Estimates for ideal, clean interfaces

Q: What does estimated r²SCAN+rVV10 give for a P-6m2 LiPd (0001)/Im-3m K (111) stack?
A: The work of separation is 1.4 J/m².

Q: What does estimated r²SCAN+rVV10 give for Os(0001) on OsO2(110) (rutile structure) (remark: this method has passed no lab check, and failed one on pairs that react)?
A: The work of separation is 2.6 J/m².